melt-quenched amorphous Si0.65Sr0.21B0.14O0.738N0.655 by ML-r2SCAN with HSE06's shift (remark: a learned potential made the glass; this method failed a lab check) -> refractive index at 633 nm 1.752
amorphous W68Y32 oxide by ML-r2SCAN with HSE06's shift (remark: a learned potential made the glass; this method failed a lab check) -> refractive index at 633 nm 1.901
melt-quenched amorphous (SnO2)0.796(Ga2O3)0.075(WO3)0.075(GeO2)0.054 by ML-r2SCAN with HSE06's shift (remark: a learned potential made the glass; this method failed a lab check) -> refractive index at 633 nm 2.042
amorphous Si86Co14 oxynitride with 40% N by ML-r2SCAN with HSE06's shift (remark: a learned potential made the glass; this method failed a lab check) -> refractive index at 633 nm 1.766
melt-quenched amorphous Si0.48Sr0.32Ba0.2O0.55N0.62 by ML-r2SCAN with HSE06's shift (remark: a learned potential made the glass; this method failed a lab check) -> refractive index at 633 nm 1.934
amorphous Ni46Ti32Sr22 oxide by ML-r2SCAN with HSE06's shift (remark: a learned potential made the glass; this method failed a lab check) -> refractive index at 633 nm 2.035
melt-quenched amorphous (HfO2)0.44(MgO)0.41(ZrO2)0.15 by ML-r2SCAN with HSE06's shift (remark: a learned potential made the glass; this method failed a lab check) -> refractive index at 633 nm 1.977
melt-quenched amorphous (In2O3)0.46(SiO2)0.321(SnO2)0.219 by ML-r2SCAN with HSE06's shift (remark: a learned potential made the glass; this method failed a lab check) -> refractive index at 633 nm 1.956
melt-quenched amorphous (HfO2)0.6(SiO2)0.3(TiO2)0.1 by ML-r2SCAN with HSE06's shift (remark: a learned potential made the glass; this method failed a lab check) -> refractive index at 633 nm 1.923
melt-quenched amorphous (SnO2)0.87(P2O5)0.085(In2O3)0.045 by ML-r2SCAN with HSE06's shift (remark: a learned potential made the glass; this method failed a lab check) -> refractive index at 633 nm 1.976
amorphous Zn61Sn27Mg12 oxide by ML-r2SCAN with HSE06's shift (remark: a learned potential made the glass; this method failed a lab check) -> refractive index at 633 nm 2.033
melt-quenched amorphous (SnO2)0.464(Al2O3)0.179(Ga2O3)0.146(ZnO)0.212 by ML-r2SCAN with HSE06's shift (remark: a learned potential made the glass; this method failed a lab check) -> refractive index at 633 nm 1.923
amorphous As60Ga23Hf17 oxide by ML-r2SCAN with HSE06's shift (remark: a learned potential made the glass; this method failed a lab check) -> refractive index at 633 nm 1.813
melt-quenched amorphous Al0.51Ca0.49O0.502N0.502 by ML-r2SCAN with HSE06's shift (remark: a learned potential made the glass; this method failed a lab check) -> refractive index at 633 nm 1.961
melt-quenched amorphous (MgO)0.844(P2O5)0.092(Al2O3)0.064 by ML-r2SCAN with HSE06's shift (remark: a learned potential made the glass; this method failed a lab check) -> refractive index at 633 nm 1.652
melt-quenched amorphous Al0.5Si0.31Y0.14B0.05O1.309N0.231 by ML-r2SCAN with HSE06's shift (remark: a learned potential made the glass; this method failed a lab check) -> refractive index at 633 nm 1.730